The numbers that follow are not calculations or measurements: all are machine-learned estimates of what the specified method would give. Some random noise has been added.

For an interstitial C atom at the buried interface of Gd3Si5-covered Ge(111) (remark: an idealized interface), the dopant segregation energy (best interface site relative to the semiconductor interior, negative if the interface is preferred) expected from surrogate DFT-r2SCAN is -3.3 eV.
In surrogate DFT-r2SCAN, the relaxed separation energy per unit area associated with the Au(001)/β-YF3-type YF3(111) interface after the addition of Cl at 11.8 atoms per nm² (remark: not checked against measurements) is about 0.0 J m-2.
Within the surrogate DFT-r2SCAN approximation, the segregation energy per dopant atom for Mg at a site normally held by Si at the plane of contact between Y3Si5 (AlB2 type with ordered vacancies) and SiGe(110) (remark: an idealized interface) takes the value -1.6 eV.
The predicted bulk-to-interface segregation energy for C at an interstitial site at the Zr/Ge(100) interface (remark: an idealized interface), using surrogate DFT-r2SCAN, is -2.9 eV.
With exchange and correlation described by surrogate DFT-HSE06, the association energy (neutral defects, energy cost of separating the pair) for the Br_Ge-Pd_Ge complex in zinc-blende Si0.5Ge0.5 (ordered alloy structure) is 1.3 eV.
